These calculated values have been blurred a little, so none is exact

According to approximate HSE06, Ga on As's site next to In on Ga's site in zinc-blende GaAs has an association energy for Ga_As(-2) + In_Ga(0) → Ga_As–In_Ga(-2) of -0.01 eV.
According to approximate HSE06, a complex of the O interstitial and the P-on-Ge substitution at nearest-neighbour separation in diamond-cubic Ge (space group Fd-3m) has a binding energy of the pair in charge state +1 of 0.75 eV.
According to approximate HSE06, the 1NN complex of substitutional N on the O site with one Y atom in place of a host Hf atom in polar orthorhombic HfO2 (space group Pca21) has a binding energy (positive if they attract) (N_O(+2) + Y_Hf(-1) → N_O–Y_Hf(+1)) of 0.66 eV.
According to approximate HSE06, C at an Al site paired with substitutional Ga on the Al sublattice in corundum (Al2O3) (remark: C_Al–Ga_Al(-4) has rearranged away from the named sites; the host may rearrange around C_Al–Ga_Al(-4); C_Al–Ga_Al(-4) may not be converged; the host may rearrange around C_Al(-3)) has a binding energy (positive if they attract) (C_Al(-3) + Ga_Al(-1) → C_Al–Ga_Al(-4)) of 2.23 eV.
According to approximate HSE06, the nearest-neighbour configuration of Cl substituting for O and a single Zn atom replacing Ga in beta-Ga2O3 (space group C2/m) has a E_B (neutral) of 4.78 eV.
According to approximate HSE06, a single Mn atom replacing Ga next to the F_N substitutional defect in alpha-GaN has a (+2/+1) level measured from the valence band maximum of 1.37 eV.
At the approximate HSE06 level, the N_O substitutional defect paired with the Ga-on-Si substitution at nearest-neighbour distance in α-quartz SiO2 shows a binding energy (positive if they attract) (Ga_Si(-1) + N_O(0) → Ga_Si–N_O(-1)) of 0.08 eV.
According to approximate HSE06, a nearest-neighbor pair of Ti substituting for In and a Si atom occupying an In site in bixbyite In2O3 (space group Ia-3) has a binding energy for all-neutral constituents of 0.38 eV.